Predictions of a model fitted to DFT for known or invented materials (not calculations):

InxGa1−xSb (x = 0.4375)/HgxCd1−xSe (x = 0.1875) interface (substrate: Hg0.4375Mg0.5625Se(110)) / ML-HSE06 + SOC (remark: this method failed a lab check) / conduction-band offset (Hg0.1875Cd0.8125Se minus In0.4375Ga0.5625Sb) -0.74 eV
In0.25Ga0.75As0.3125Sb0.6875/InAs interface (substrate: InP(001)) / ML-HSE06 + SOC (remark: this method failed a lab check) / conduction-band offset (InAs minus In0.25Ga0.75As0.3125Sb0.6875) -0.65 eV
InxGa1−xAs (x = 0.875)/In0.8125Ga0.1875As0.4375Sb0.5625 interface (substrate: In0.54Al0.46As(001)) / ML-HSE06 + SOC (remark: this method failed a lab check) / conduction-band offset (In0.8125Ga0.1875As0.4375Sb0.5625 minus In0.875Ga0.125As) 0.37 eV
In0.75Ga0.25As0.8125Sb0.1875/In0.1875Al0.8125As0.125Sb0.875 interface (substrate: InAs(001)) / ML-HSE06 + SOC (remark: this method failed a lab check) / conduction-band offset (In0.1875Al0.8125As0.125Sb0.875 minus In0.75Ga0.25As0.8125Sb0.1875) 1.30 eV
In0.5625Al0.4375P/InAs0.5625P0.4375 on InP(001) / ML-HSE06 + SOC (remark: this method failed a lab check) / conduction-band offset (InAs0.5625P0.4375 minus In0.5625Al0.4375P) -0.66 eV
InxGa1−xAs (x = 0.1875)/InxAl1−xAs (x = 0.5625) interface (substrate: InP(001)) / ML-HSE06 + SOC (remark: this method failed a lab check) / conduction-band offset (In0.5625Al0.4375As minus In0.1875Ga0.8125As) 0.35 eV
ZnTe/InxGa1−xSb (x = 0.0625) interface (substrate: InP(110)) / ML-HSE06 + SOC (remark: this method failed a lab check) / conduction-band offset (In0.0625Ga0.9375Sb minus ZnTe) -0.65 eV
Hg0.25Zn0.75S0.0625Te0.9375/In0.1875Al0.8125As on AlAs0.25Sb0.75(001) / ML-HSE06 + SOC (remark: this method failed a lab check) / conduction-band offset (In0.1875Al0.8125As minus Hg0.25Zn0.75S0.0625Te0.9375) 0.00 eV
Ge/AlAs1−xSbx (x = 0.1875) interface (substrate: GaAs(001)) / ML-HSE06 + SOC (remark: this method failed a lab check) / conduction-band offset (AlAs0.8125Sb0.1875 minus Ge) -0.09 eV
InAs/AlxIn1−xSb (x = 0.4375) interface (substrate: GaAs(001)) / ML-HSE06 + SOC (remark: this method failed a lab check) / conduction-band offset (Al0.4375In0.5625Sb minus InAs) 0.58 eV
InAs1−xPx (x = 0.75)/Al0.3125Ga0.6875As0.375Sb0.625 interface (substrate: In0.875Al0.125As(001)) / ML-HSE06 + SOC (remark: this method failed a lab check) / conduction-band offset (Al0.3125Ga0.6875As0.375Sb0.625 minus InAs0.25P0.75) 0.52 eV
In0.0625Al0.0625Ga0.875N/AlxGa1−xN (x = 0.9375) interface (substrate: GaN(0001)) / ML-HSE06 + SOC (remark: this method failed a lab check) / conduction-band offset (Al0.9375Ga0.0625N minus In0.0625Al0.0625Ga0.875N) 1.34 eV
In0.125Al0.5625Ga0.3125N/InxGa1−xN (x = 0.8125) interface (substrate: GaN(0001)) / ML-HSE06 + SOC (remark: this method failed a lab check) / conduction-band offset (In0.8125Ga0.1875N minus In0.125Al0.5625Ga0.3125N) -1.51 eV
InP/InAs0.5P0.5 on AlSb(001) / ML-HSE06 + SOC (remark: this method failed a lab check) / conduction-band offset (InAs0.5P0.5 minus InP) -0.22 eV
In0.0625Al0.1875Ga0.75As/Ge interface (substrate: InSb(001)) / ML-HSE06 + SOC (remark: this method failed a lab check) / conduction-band offset (Ge minus In0.0625Al0.1875Ga0.75As) -0.22 eV
Si0.28125Ge0.71875/In0.1875Al0.1875Ga0.625As on Ge(110) / ML-HSE06 + SOC (remark: this method failed a lab check) / conduction-band offset (In0.1875Al0.1875Ga0.625As minus Si0.28125Ge0.71875) 0.06 eV
Si0.28125Ge0.71875/Ge on GaAs(001) / ML-HSE06 + SOC (remark: this method failed a lab check) / conduction-band offset (Ge minus Si0.28125Ge0.71875) 0.06 eV
ZnSe1−xTex (x = 0.125)/Zn0.375Cd0.0625Mg0.5625S0.4375Se0.5625 interface (substrate: Zn0.375Cd0.625Se(001)) / ML-HSE06 + SOC (remark: this method failed a lab check) / conduction-band offset (Zn0.375Cd0.0625Mg0.5625S0.4375Se0.5625 minus ZnSe0.875Te0.125) 0.26 eV
AlxGa1−xSb (x = 0.4375)/MgS0.5Se0.25Te0.25 interface (substrate: In0.6875Al0.3125Sb(001)) / ML-HSE06 + SOC (remark: this method failed a lab check) / conduction-band offset (MgS0.5Se0.25Te0.25 minus Al0.4375Ga0.5625Sb) 0.15 eV
InxGa1−xP (x = 0.5)/AlxGa1−xAs (x = 0.0625) interface (substrate: GaP(001)) / ML-HSE06 + SOC (remark: this method failed a lab check) / conduction-band offset (Al0.0625Ga0.9375As minus In0.5Ga0.5P) 0.07 eV
In0.375Ga0.625As0.5625Sb0.4375/In0.3125Al0.6875Sb on GaSb(110) / ML-HSE06 + SOC (remark: this method failed a lab check) / conduction-band offset (In0.3125Al0.6875Sb minus In0.375Ga0.625As0.5625Sb0.4375) 1.06 eV
In0.6875Al0.3125P0.8125Sb0.1875/In0.9375Ga0.0625P on InP(110) / ML-HSE06 + SOC (remark: this method failed a lab check) / conduction-band offset (In0.9375Ga0.0625P minus In0.6875Al0.3125P0.8125Sb0.1875) -0.33 eV
In0.4375Ga0.5625As0.625P0.375/ZnSe interface (substrate: GaAs(001)) / ML-HSE06 + SOC (remark: this method failed a lab check) / conduction-band offset (ZnSe minus In0.4375Ga0.5625As0.625P0.375) 0.27 eV
In0.0625Ga0.9375As0.625P0.375/GaAs1−xSbx (x = 0.4375) interface (substrate: GaAs(001)) / ML-HSE06 + SOC (remark: this method failed a lab check) / conduction-band offset (GaAs0.5625Sb0.4375 minus In0.0625Ga0.9375As0.625P0.375) 0.03 eV
InxGa1−xAs (x = 0.6875)/Al0.1875Ga0.8125As0.5625Sb0.4375 interface (substrate: ZnSe0.5Te0.5(001)) / ML-HSE06 + SOC (remark: this method failed a lab check) / conduction-band offset (Al0.1875Ga0.8125As0.5625Sb0.4375 minus In0.6875Ga0.3125As) 0.73 eV
In0.25Al0.6875Ga0.0625P/AlAs1−xPx (x = 0.25) interface (substrate: AlAs0.3125P0.6875(001)) / ML-HSE06 + SOC (remark: this method failed a lab check) / conduction-band offset (AlAs0.75P0.25 minus In0.25Al0.6875Ga0.0625P) -0.04 eV
In0.75Ga0.25As0.1875P0.8125/Ge interface (substrate: InP0.8125Sb0.1875(001)) / ML-HSE06 + SOC (remark: this method failed a lab check) / conduction-band offset (Ge minus In0.75Ga0.25As0.1875P0.8125) -0.23 eV
AlAs1−xSbx (x = 0.4375)/Hg0.125Zn0.875Se0.1875Te0.8125 interface (substrate: GaSb(001)) / ML-HSE06 + SOC (remark: this method failed a lab check) / conduction-band offset (Hg0.125Zn0.875Se0.1875Te0.8125 minus AlAs0.5625Sb0.4375) -0.02 eV
GaAs/In0.375Al0.125Ga0.5As0.5625P0.4375 interface (substrate: Si0.59Ge0.41(001)) / ML-HSE06 + SOC (remark: this method failed a lab check) / conduction-band offset (In0.375Al0.125Ga0.5As0.5625P0.4375 minus GaAs) 0.02 eV
GaAs/InxAl1−xP (x = 0.625) interface (substrate: InP(001)) / ML-HSE06 + SOC (remark: this method failed a lab check) / conduction-band offset (In0.625Al0.375P minus GaAs) 0.56 eV
AlxGa1−xAs (x = 0.625)/GaP1−xSbx (x = 0.5) interface (substrate: GaAs(001)) / ML-HSE06 + SOC (remark: this method failed a lab check) / conduction-band offset (GaP0.5Sb0.5 minus Al0.625Ga0.375As) 0.06 eV
AlAs1−xPx (x = 0.25)/GaAs1−xSbx (x = 0.25) interface (substrate: InP(001)) / ML-HSE06 + SOC (remark: this method failed a lab check) / conduction-band offset (GaAs0.75Sb0.25 minus AlAs0.75P0.25) -0.17 eV